A fitted model's guesses for materials that may not exist (not first-principles results)

With ML-r2SCAN, we obtain for Fe3Pt7(40-1) (C2/m, no. 12) a specific surface energy of 2.00 J m-2.
With ML-r2SCAN+rVV10, we obtain for the (101) surface of Cl2SnS (P-4m2) a specific surface energy of 0.17 J m-2.
Calculations on Cd4MnBe3S8(010) (Pc, no. 7) with ML-r2SCAN+rVV10 yield a specific surface energy of 0.63 J m-2.
Calculations on Nb2Si(321) (I4/mcm, no. 140) with ML-r2SCAN yield a specific surface energy of 2.62 J m-2.